Estimates, from a fitted model

Columns: ML-estimated bandgap [eV]; ML-estimated volume per atom [Å³]; ML-estimated thermal conductivity λ [W/(m K)]
Rb2Nd6Zn3O13 is 4.35, 15.06, 1.76
RbKCO3 (space group Ibca) is 5.80, 16.87, 1.13
BaGa1.98Sm0.02Se4 is 3.00, 28.7, 1.21
Ba2ErTaO6 is 4.46, 14.96, 3.26
Nd2Hf1.9Zr0.1O7 (space group Fd-3m) is 4.95, 13.76, 1.82
Sr3Ca8Ga8O23 is 4.86, 13.88, 3.06
CsTi0.41W1.59O6 is 3.37, 15.35, 1.31
TaCu2.8Au0.2Se4 is 2.30, 22.4, 2.80
Y2SnS5 is 1.49, 20.6, 1.50
CsK1.94Li0.06Sb is 1.05, 40.9, 0.54
Ge2O5 is 4.68, 12.53, 14.3
TiSe1.8O0.2 is 0.05, 21.0, 2.29
Cs2AgBi0.53Sb0.47Br6 is 2.15, 36.0, 0.332
LiGa0.8In0.2Te2 is 1.91, 29.7, 2.82
Mg0.99In0.01S is 5.27, 17.64, 8.0
SnP2H16C6Br2 is 3.92, 12.22, 1.46